Estimates, from a fitted model

Columns: ML-estimated energy gap [electron volts]; ML-estimated thermal conductivity [W/(cm K)]; ML-estimated Debye temperature θ_D [kelvin]; ML-estimated mean atomic volume [Å³/atom]; ML-estimated fusion temperature [K]
trigonal Sn0.29Pd0.71Br2 (#164) = 1.91 0.011 137 28.3 590
monoclinic Na3Sm(AsS4)2 (#15) = 2.24 0.010 228 24.5 890
LiNO2 = 3.13 0.025 359 11.09 520
CuFe0.9Co0.1O2 = 1.30 0.057 417 11.25 1500
Cs2Ag0.5Li0.5BiBr6 = 2.32 0.0023 134 35.8 810
Ba3P0.9As0.1N = 1.07 0.009 177 30.0 1300
Al0.64In0.0325Tl0.0975Ga0.23N = 3.69 0.09 663 11.46 2000
Zn8Te7Se = 2.17 0.052 229 27.3 1500
Cs4As2PAu3S12 = 2.09 0.0062 138 29.4 790
Sc(ClO3)3 = 6.59 0.023 289 14.59 530
Ba3Si2S7 = 3.86 0.011 237 26.2 1500
La3Si0.85Ge0.15AgSe7 = 2.13 0.0072 230 25.4 1500
RbBa2Nb3O10 = 3.26 0.016 383 15.05 1700
K2PtI5.1Br0.9 = 1.32 0.0054 116 37.1 690
Sn0.83V0.17S2 = 1.57 0.019 236 22.6 1000
Mg3SO6 = 7.58 0.042 620 11.26 1600
SmLa(SbO4)2 = 3.90 0.033 394 13.88 1900
hexagonal Zn0.94Cd0.06O (#186) = 3.05 0.16 410 12.27 2000
InAl0.06Cr0.94O3 = 2.68 0.044 529 10.53 2100
Tl4PbS3 = 0.85 0.0059 122 27.5 830
BaCdSiS4 = 3.74 0.010 240 25.3 1400
cubic Na0.9Rb0.1Br (#225) = 6.86 0.017 205 28.3 950
Rb5Li6B7.7Al3.3O22 = 6.18 0.019 428 12.42 1300
Li2NbSe4Tl = 1.98 0.008 150 26.2 940